Machine-learning estimates (not first-principles results):

At the ML-r2SCAN+rVV10 level, Pm-3m BaZrO3(100) deposited on I4/mcm CoSn2(110) (remark: this method failed a lab check) shows a work of separation of 0.90 J/m².
At the ML-r2SCAN+rVV10 with HSE06 band edges level, a Pm-3m ScPd3(100) contact on Fm-3m CaSe(100) (remark: this method failed a lab check) shows an electron barrier of 0.92 eV.
At the ML-r2SCAN+U level, Cu3(BO3)2 in P-62m (remark: without LO-TO splitting) shows a highest zone-center phonon of 1357 cm-1.
According to ML-DFT (r2SCAN), monoclinic NaRbPuSe3 in P2_1/m has a hole mass of 2.57 m_e.
According to ML-DFT (r2SCAN), Y3Ge5 on In2AsP(110) has an interface energy of -0.18 J/m².
At the ML-DFT (r2SCAN) level, orthorhombic Cs3YF12 in P2_12_12_1 shows a hole mass of 30.5 m_e.
At the ML-DFT (r2SCAN) level, monoclinic Ba3In8Mg3 in C2/m shows a formation energy of -0.44 eV/atom.
According to ML-r2SCAN+rVV10, orthorhombic perovskite-structured SrHfO3(001) covered by Pb(001) (remark: this method failed a lab check) has a work of separation of 0.55 J/m².
At the ML-DFT (r2SCAN) level, the (51-2) surface of Sr3Y3N5 in Cm shows an ionization potential of 2.41 eV.
According to ML-DFT (r2SCAN), tetragonal Y2RuAg3Ge4 in P-4m2 has a formation energy of -0.35 eV/atom.
According to ML-DFT (r2SCAN), orthorhombic LaScCo10 in Pmmm has a predicted band gap of 0.00 eV.
At the ML-r2SCAN+rVV10 level, R-3m PdCoO2(0001) deposited on P6_3mc BeO(10-10) (remark: this method failed a lab check) shows a work of separation of 1.77 J/m².
At the ML-DFT (r2SCAN) level, the (331) surface of cubic IrS2 in Fd-3m shows a surface energy of 0.76 J/m2.
According to ML-DFT (r2SCAN), cubic Zr3TiO8 in P-43m has a static dielectric constant of 30.4.
At the ML-DFT (r2SCAN) level, the (110) surface of cubic FeAl4Ga3 in Im-3m shows an adsorption energy of O by r2SCAN of -1.64 eV.
According to ML-HSE06 on a learned potential's paths, Nb vacancy diffusion in trigonal MnCrNbO6 in P312 (ion charge: 3, path: the easiest) has a migration barrier of 2.88 eV.
At the ML-DFT (r2SCAN) level, a neutral Mn vacancy in Mn6PdAu in R3m (Mn-rich) shows a formation energy of 1.10 eV.
According to ML-DD-r2SCANH with spin-orbit coupling, triclinic K2CuAuS10 in P1 has a predicted band gap of 2.66 eV.
According to ML-DFT (r2SCAN), tetragonal KBS2O8 in P4/ncc has an electronic permittivity of 2.33.
According to ML-DFT (r2SCAN), triclinic LuScAlInO6 in P-1 has an electronic permittivity by r2SCAN of 4.05.
At the ML-r2SCAN+rVV10 level, monoclinic C13H12F3SeO2 in P2_1 shows an electron effective mass of 7.3 m_e.
At the ML-r2SCAN+rVV10 level, amorphous Bi30S70 (remark: a learned potential made the glass) shows a density of 4.59 g/cm³.
According to ML-DFT (r2SCAN), tetragonal Li2YGaS4 in I-4 (T = 300 K) has an isotopically pure lattice thermal conductivity of 3.5 W/(m K).
According to ML-hybrid DFT (HSE06), Ta2TeS3 in P21/m has a predicted band gap of 0.00 eV.
According to ML-r2SCAN with HSE06's shift, amorphous Ta-S-In-Ge (30 at.% S, 16 at.% In and 11 at.% Ge, balance Ta) (remark: a learned potential made the glass; this method failed a lab check) has a predicted Tauc gap of 2.09 eV.
According to ML-DFT (r2SCAN), a-SiO2/UO_x/a-HfO2 (10.9×10¹⁴ U atoms/cm² in the interlayer) (remark: a learned potential made the glass; this method failed a lab check; the HfO2 is largely crystalline) has a threshold shift of -0.257 V.
According to ML-r2SCAN+rVV10, amorphous SiMgBaON (25.5 at.% Si, 13.2 at.% Mg, 6.8 at.% Ba, 21.2 at.% O and 33.2 at.% N) (remark: a learned potential made the glass) has a Young's modulus of 121 GPa.
At the ML-r2SCAN on a learned potential's paths level, Sr vacancy diffusion in tetragonal Sr4Zr3TiO12 in I4mm (ion charge: 2, path: the easiest) shows a migration barrier of 3.01 eV.
According to an ML model of a dielectric-dependent hybrid + SOC, a KNbO3/BiAl0.25Sc0.75O3 heterostructure, (001) orientation, at the in-plane lattice constant of Ba0.5Pb0.5SnO3 (remark: this method failed a lab check) has an electron barrier from the first layer into the second of 0.98 eV.
At the ML-DFT (r2SCAN) level, orthorhombic Na4CaPd in Cmcm shows a bulk modulus of 13.9 GPa.
According to ML-DFT (r2SCAN), amorphous Sb76La12Sc12 oxynitride with 26% N (remark: a learned potential made the glass) has a formation energy of -1.68 eV/atom.
At the ML-r2SCAN+rVV10 level, monoclinic Y4Se5S in C2/m shows a shear modulus of 26.8 GPa.